Q: What does ML-DFT (r2SCAN) give for the AlGaN2(000-1)/TaNi2Ga interface?
A: The interface energy per unit area is 1.50 J/m^2.

Q: What does ML-DFT (r2SCAN) give for the (010) surface plane of TaNiPd4Au4 (Cmmm, #65)?
A: The work function φ is 4.97 eV.

Task: estimate the ML-r2SCAN with HSE06's shift result for a-P0.5Al0.45Si0.05O2.02 (remark: a learned potential made the glass; this method failed a lab check).
Answer: estimated Tauc-plot optical bandgap 7.13 eV

Q: What does ML-DD-RSH-CAM give for a V_O center in Gd12SiO20 (I23, #197) (remark: further charges may be stable)?
A: The charge-state transition level (+/0) referenced to the VBM is 5.33 eV.

Task: estimate the ML-DFT (r2SCAN) result for the In_La + La_In antisite pair in LaIn4 (I4/m, #87) (charge: 0).
Answer: formation energy of a pair of neighbouring anti-site defects 1.55 eV

Q: What does ML-DFT (r2SCAN) give for a crystalline Hf3Au gate on amorphous ZrO2, interfacial oxygen 2 nm⁻² (remark: a learned potential made the glass)?
A: The work of adhesion W_ad for rigid separation is 4.38 J/m^2.

Q: What does ML-r2SCAN with HSE06 band edges give for a La_Sr center in SrSeO3 (P21/m, #11) (in the growth that favours it most) (remark: further charges may be stable)?
A: The defect formation energy with E_F halfway between the VBM and CBM is 0.35 eV.

Q: What does ML-r2SCAN+rVV10 give for the (010) surface plane of Pr2NCl2F (Ibam, #72) (remark: 4f levels left out)?
A: The IP is 6.18 eV.

Q: What does ML-r2SCAN with HSE06 band edges give for a Li_Be center in BeSiAsP (Cc, #9) (remark: further charges may be stable)?
A: The charge-state transition level (0/-) referenced to the VBM is 0.06 eV.

Task: estimate the ML-DFT (r2SCAN) result for Rb2SiSe4 (C2/m, #12).
Answer: optical dielectric constant 4.13

Task: estimate the ML-DFT (r2SCAN) result for a V_Pt⁰ center in FeRuPtGa (F-43m, #216) (Pt-rich).
Answer: defect formation energy 1.06 eV

Task: estimate the ML-hybrid DFT (HSE06) result for KPb2MgZnV3O12 (Ibca, #73).
Answer: estimated band gap 4.10 eV